Estimates, from a fitted model

For each compound: ML-estimated coefficient of thermal conductivity [W/(m K)]; ML-estimated enthalpy of formation [eV atom⁻¹]; ML-estimated melting temperature T_m [K]; ML-estimated bulk modulus [GPa]
Y-Sr-Sn compound Y0.65Sr0.35Sn3, 14 -0.53 1081 52
barium neodymium tungsten oxide (Ba2NdWO6), 1.8 -3.04 2307 130
Bi0.8Sb0.2AsTeSe2, 0.58 -0.20 802 42
NiSb2Se4, 1.0 -0.30 897 36
ordered Cd2Sn0.75Ge0.25 (Fm-3m), 25 -0.01 592 50
HgGa4SAs4, 2.8 -0.40 1248 71
lithium gallium iron oxide (LiGa0.96Fe0.04O2), 11 -2.31 1737 100
Na3Si2Bi3Se2S8, 0.56 -0.77 979 31
Ca4LuSc3O10, 2.2 -3.64 2225 130
gallium indium phosphide (Ga0.73In0.27P), 19 -0.48 1435 80
cadmium strontium fluoride (Cd0.68Sr0.32F2), 2.0 -2.99 1375 74
Cu0.75Ag0.2In0.95Al0.05Te2, 1.7 -0.33 1023 42
cesium chloride (CsCl2) (I41/a), 0.61 -1.58 557 10
Al2Si2O7, 10 -3.27 1817 160
K5HfAs3, 1.0 -0.69 1161 21
InSb0.04As0.96, 12 -0.28 1116 58
K-Ca-Bi compound KCaBi, 1.8 -0.81 1247 25
tin vanadium telluride (Sn2VTe4) (C2/m), 0.8 -0.33 923 34
Nd2Dy2Er2Ge6O21, 2.3 -2.90 1862 140
Zr2Pd3Cl20, 1.7 -1.15 504 13
Li0.7Na0.3TaTeO6, 3.8 -2.13 1443 120
LiHPClO3, 1.4 -2.05 647 25
cobalt rhodium sulfide (Co3Rh2S2), 3.6 -0.34 1256 160
BiSiSe3, 1.0 -0.44 1010 37